These calculated values have been blurred a little, so none is exact

With approximate HSE06, we obtain for manganese in place of one gallium atom paired with a fluorine atom at an interstitial site in α-GaN (remark: Mn_Ga–F_i can rearrange into a lower defect) a +1/0 charge-state transition energy above the VBM of 0.41 eV.
With approximate HSE06, we obtain for a nearest-neighbor pair of a S_O substitution and C substituting for O in monoclinic Ga2O3 a +2/0 thermodynamic level (from VBM) of 2 eV.